Machine-learning estimates, not calculations

estimated r2SCAN+rVV10 gives I4/mmm TaNi2(110) on P63/mmc PtSb(10-11) a work of separation of 3.18 J/m².
estimated r2SCAN+rVV10 gives P4/mmm CoPt(101) on Pm-3m PdCu3(111) a work of separation of 3.83 J/m².
estimated r2SCAN+rVV10 predicts that P6/mmm LaGa2(0001) on F-43m CuCl(110) (remark: this method failed a lab check: work of separation) has a work of separation of 2.13 J/m².
estimated r2SCAN+rVV10 predicts that a Pm3̄m TmTl(110)/R3̄m KPrO₂(101̄4) junction (remark: this method failed a lab check: work of separation) has a work of separation of 0.92 J/m².
estimated r2SCAN+rVV10 gives an I4/mmm TiAl₃(101)/I4₁/amd NbBO₄(110) junction (remark: this method failed a lab check: work of separation) a work of separation of 2.48 J/m².
estimated r2SCAN+rVV10 gives a Pbcn Mo₂C(010)/Pm3̄m VRh₃(111) junction a work of separation of 4.92 J/m².
estimated r2SCAN+rVV10 gives a P4/mbm Hf₃Ge₂(110)/Fd3̄m LaNi₂(110) junction a work of separation of 3.56 J/m².
estimated r2SCAN+rVV10 predicts that a Fd3̄m YIr₂(100)/C2/c NdNbO₄(010) junction (remark: this method failed a lab check: work of separation) has a work of separation of 1.78 J/m².
estimated r2SCAN+rVV10 gives an I4/mmm In(101)/P4/nmm InBi(102) junction a work of separation of 0.65 J/m².
estimated r2SCAN+rVV10 gives Pm-3m YZn(100) on I-4 Cu2ZnSnSe4(100) (remark: this method failed a lab check: work of separation) a work of separation of 3.05 J/m².
estimated r2SCAN+rVV10 gives an I4/mmm TiH₂(101)/P3₁21 IrGe₄(0001) junction a work of separation of 2.19 J/m².
estimated r2SCAN+rVV10 predicts that an I4₁md NbP(103)/Pm3̄m Ca₃SnO(110) junction (remark: this method failed a lab check: work of separation) has a work of separation of 1.27 J/m².
estimated r2SCAN+rVV10 gives a Pm3̄m Fe₄N(100)/P4₂/nmc HfO₂(100) junction (remark: this method failed a lab check: work of separation) a work of separation of 2.21 J/m².
estimated r2SCAN+rVV10 predicts that a P6₃/mmc NbSe₂(0001)/Pm3̄m ScAl₃(100) junction has a work of separation of 1.74 J/m².
estimated r2SCAN+rVV10 predicts that an I4/mmm Pt₂Si(100)/Fm3̄m VN(100) junction has a work of separation of 1.79 J/m².
estimated r2SCAN+rVV10 predicts that an I4/mmm TiGa₃(112)/Fm3̄m KBr(100) junction (remark: this method failed a lab check: work of separation) has a work of separation of 0.31 J/m².